Approximate values: calculated results with some random noise added.

The approximate r²SCAN segregation energy from bulk Ge for substitutional Mg on Ge or Si sites at the Ge/Si$_{0.25}$Ge$_{0.75}$(001) interface (0.79 × 10¹⁴ atoms per square centimeter) (remark: the alloy is an ordered stand-in) is about 0.03 eV.
Entry for the Si$_{0.75}$Ge$_{0.25}$/Si(001) interface containing Br interstitials (1.69 × 10¹⁴ atoms per square centimeter) (remark: the alloy is an ordered stand-in): approximate HSE06 segregation energy from bulk Si = about -0.24 eV.
At the approximate r²SCAN level, the interfacial segregation energy relative to bulk AlN for a substitutional Cd impurity (Al or Ga site) at the AlN/GaN(0001) interface (2.85 × 10¹⁴ atoms per square centimeter) is about -0.17 eV.
When the Si$_{0.5}$Ge$_{0.5}$/Ge(001) interface containing Li interstitials (1.55 × 10¹⁴ atoms per square centimeter) (remark: the alloy is an ordered stand-in) is treated with approximate r²SCAN, the segregation energy from bulk Ge is -0.1 eV.
This section concerns Te substituting for Ge or Si at the Ge/Si(110) heterointerface (0.8 × 10¹⁴ atoms per square centimeter), whose segregation energy from bulk Si in approximate r²SCAN is about -0.14 eV.
With approximate r²SCAN, the interfacial segregation energy relative to bulk In$_{0.5}$Al$_{0.5}$As for Se in place of As at the interface of In0.5Al0.5As on In0.5Ga0.5As(001) (1.44×10¹⁴ per cm²) is -0.1 eV.
With the approximate r²SCAN functional, the segregation energy from bulk Si for Se in place of Ge or Si at the interface of Si on Si0.75Ge0.25(001) (1.66×10¹⁴ per cm²) (remark: the alloy is an ordered stand-in) works out to about -0.05 eV.
Density functional theory with approximate r²SCAN puts the segregation energy from bulk Si for the Si$_{0.75}$Ge$_{0.25}$/Si(110) interface containing Cl interstitials (0.6 × 10¹⁴ atoms per square centimeter) (remark: the alloy is an ordered stand-in) at -0.1 eV.
We report the approximate r²SCAN interfacial segregation energy relative to bulk InP for a substitutional C impurity (As or P site) at the In$_{0.5}$Ga$_{0.5}$As/InP(001) interface (0.72 × 10¹⁴ atoms per square centimeter) as -0.25 eV.
Evaluating the interfacial segregation energy relative to bulk GaAs for In in place of Al or Ga at the interface of Al0.5Ga0.5As on GaAs(001) (1.56×10¹⁴ per cm²) with approximate HSE06 gives about -0.06 eV.
The approximate r²SCAN value of the interfacial segregation energy relative to bulk In$_{0.5}$Al$_{0.5}$As for a substitutional Mg impurity (Al or In site) at the In$_{0.5}$Al$_{0.5}$As/InP(001) interface (0.72 × 10¹⁴ atoms per square centimeter) is 0.0 eV.
When Bi substituting for Ge or Si at the Ge/Si(110) heterointerface (1.59 × 10¹⁴ atoms per square centimeter) is treated with approximate r²SCAN, the segregation energy from bulk Ge is 0.0 eV.
The approximate r²SCAN value of the segregation energy from bulk Ge for the Si$_{0.5}$Ge$_{0.5}$/Ge(001) interface containing Na interstitials (1.55 × 10¹⁴ atoms per square centimeter) (remark: the alloy is an ordered stand-in) is about -0.1 eV.
With approximate r²SCAN, the interfacial segregation energy relative to bulk In$_{0.5}$Ga$_{0.5}$P for the In$_{0.5}$Al$_{0.5}$P/In$_{0.5}$Ga$_{0.5}$P(001) heterostructure with an interfacial P atom replaced by Se (1.55 × 10¹⁴ atoms per square centimeter) is 0.01 eV.
Using approximate HSE06, we find that the segregation energy from bulk Si for S in place of Ge or Si at the interface of Si0.5Ge0.5 on Si(001) (1.69×10¹⁴ per cm²) (remark: the alloy is an ordered stand-in) is -0.06 eV.
For a substitutional B impurity (Ga or In site) at the In$_{0.5}$Ga$_{0.5}$P/GaAs(001) interface (1.56 × 10¹⁴ atoms per square centimeter), the interfacial segregation energy relative to bulk In$_{0.5}$Ga$_{0.5}$P expected from approximate HSE06 is -0.18 eV.
Question: For Sb in place of As or P at the interface of In0.5Ga0.5P on GaAs(001) (1.56×10¹⁴ per cm²), what is the interfacial segregation energy relative to bulk In$_{0.5}$Ga$_{0.5}$P in approximate r²SCAN? Answer: -0.20 eV.
Checked the approximate r²SCAN interfacial segregation energy relative to bulk GaN for a substitutional Si impurity (Al or Ga site) at the Al$_{0.25}$Ga$_{0.75}$N/GaN(0001) interface (2.85 × 10¹⁴ atoms per square centimeter) and got 0.1 eV.
